All values below are estimates from a machine-learned model of what the named method would give, not calculations or measurements. Some random noise has been added.

We report the ML-estimated HSE06 binding energy (positive if they attract) (between neutral defects) for a zirconium–fluorine defect pair (Zr_i–F_i) in ordered Hf0.5Zr0.5O2 (Pc, ordered mixed crystal) as 4.75 eV.
What does ML-estimated HSE06 give for the association energy (neutral defects, isolated defects minus complex) of the Bi(S)–Mo(i) center in cubic SZn? about 3.46 eV.
Using ML-estimated HSE06, we find that the binding energy E_b for neutral defects (isolated defects minus complex) for vanadium in an interstitial position complexed with Zn substituting for In in cubic indium oxide is 3.92 eV.
For a single titanium adatom with an added chromium atom on top of the layer as its nearest neighbour in 1L tungsten disulfide, the neutral-pair binding energy (positive when the pair is more stable than its separate neutral parts) expected from ML-estimated HSE06 is about 3.70 eV.
The predicted binding energy of the complex for neutral pair from neutral constituents (isolated defects minus complex) for the Hf_Sn–W_Sn pair in rutile SnO₂ (P4₂/mnm), using ML-estimated HSE06, is 0.4 eV.
